Neural-network predictions for materials that may not exist (not first-principles results).

Within ML-r²SCAN and r²SCAN+rVV10, Hf2MgZnTe12 (P-1) is found to have an ionic permittivity of 17.5.

Within ML-DFT (r2SCAN), YScAg4 (#123) is found to have a mean interband ε2 from 800 to 2500 nm of 17.1.